Provenance: each value below was estimated by a machine-learned model emulating the named method, and none was calculated or measured. Some random noise has been added.

Question: For Tl(0001) bonded to Zr-terminated Zr<sub>2</sub>SnC(0001) (211 MAX structure) with N at a coverage of 0.86 ML in between (remark: not checked against measurements), what is the relaxed separation energy per unit area in surrogate DFT-r2SCAN? Answer: 0.20 J m-2.
For a chlorine–gold defect pair (Cl_Ge–Au_Ge) in germanium (Ge), we find the surrogate DFT-HSE06 binding energy of the complex for neutral pair from neutral constituents (positive if bound) to be 1.38 eV.
The surrogate DFT-r2SCAN data give the interfacial work of separation (both surfaces relaxed, impurity retained by the one that binds it more strongly) for TiSi(110) (FeB structure) covered first with C at 1/4 monolayer coverage and then with Rh(111) (remark: not checked against measurements) as 3.8 J m-2.
With the surrogate DFT-r2SCAN functional, the dopant segregation energy for substitutional In on the Si site where alpha-FeSi<sub>2</sub> meets SiGe(100) (remark: an idealized interface) works out to -1.1 eV.
In surrogate DFT-HSE06, the complex binding energy for neutral pair from neutral constituents (positive = bound) associated with Zn on Si's site next to interstitial Nb in diamond cubic Si (Fd-3m) is 2.25 eV.
Surrogate DFT-r2SCAN impurity-modified work of separation for the Mo(110)/ZrO<sub>2</sub>(210) (polar orthorhombic hafnia structure) interface after the addition of a sheet density of 1.2e15 F atoms per cm² (remark: not checked against measurements): 0.8 J m-2.
The value we adopt for the surrogate DFT-HSE06 binding energy (positive if they attract) (between neutral defects) of the complex formed by Ni incorporated on the Ge sublattice and N in an interstitial position in zinc blende Si₀.₅Ge₀.₅ (F-43m, No. 216, an ordered alloy) is 1.5 eV.
The surrogate DFT-r2SCAN value of the interfacial work of separation (both surfaces relaxed, impurity retained by the one that binds it more strongly) for Ag(001)/Ga<sub>2</sub>O<sub>3</sub>(100) (β-gallia structure) with 2.8e14 atoms/cm² of O between film and substrate (remark: not checked against measurements) is 0.6 J m-2.
If surrogate DFT-r2SCAN is used for a single S interstitial at the interface of RhSi on Si(100) (remark: an idealized interface), the resulting solute segregation energy (energy with the dopant at its preferred interface site less that with it in the semiconductor) is about -1.6 eV.
The table lists the surrogate DFT-HSE06 binding energy (positive if they attract) (between neutral defects) for H on Ge's site next to Te on Ge's site in diamond-cubic Ge (Fd-3m) as about 2.2 eV.
System: the Cl_O-In_Al complex in θ-alumina (C2/m, No. 12); functional: surrogate DFT-HSE06; binding energy for neutral defects (> 0 is attractive): 0.7 eV.
